Estimates, from a fitted model

Columns: ML-estimated Young's modulus [GPa]; ML-estimated Debye temperature [kelvins]; ML-estimated volume per atom [Å³ per atom]
Ta₀.₇V₂.₃: 121 304 14.82
Nd2B5: 225 541 13.17
RhFe₅: 193 397 12.50
ZrCa₃Si₃: 104 409 23.6
TaLi₂Sb₅O₁₃: 101 354 13.39
InP₂O₂ (space group Cmmm): 72 305 17.33
B6P0.7As0.3: 415 1120 8.97
Y₀.₉₉Ca₀.₀₁CrO₃: 260 600 10.89
Hf₀.₂₂Ti₀.₇₈: 115 298 18.66
Lu2Cr2C3: 221 411 12.64
Co₁.₅₁Pt₀.₄₉: 224 363 12.24
Ag₂Hf: 128 249 18.25
Ti₃Si₀.₂₇Ge₀.₇₃C₂: 317 730 12.19
Ca₀.₉₂Ni₄As₉.₅₇Sn₂.₄₃ (space group Im3̄): 122 307 18.84
KSn₂V₃O₁₂: 80 380 15.03
GeN₃ (space group Pm3̄n): 162 561 11.44
MoAl₂Ba₃O₉: 152 427 14.26
Li3FeO4·6H2O: 39.6 453 8.37
GeH₁₀N₄O₄ (space group P2₁): 26.7 364 8.63
SnAg: 61 187 22.2
Sn₃Co₅: 180 348 14.53
GaLa₃: 51 162 30.9
NiRbSb: 33.6 167 30.1
LaTiNbVTaC5: 350 554 12.20
Mo₀.₈₈Co₀.₁₂: 310 430 15.05
ZnNd₂CaO₅: 165 420 13.54
Mg₆Ir₆Si₁₂In₂Mo₃: 194 358 15.61
Pd₇Ir: 165 284 14.63
Ti₀.₉₁Al₀.₀₉ (space group P6₃/mmc): 130 421 17.33
Ba₉As₂PtO₁₆: 87 288 17.27
NbTiPC₃ (space group Fm3̄m): 406 754 10.82
Hf3Te4: 95 209 26.1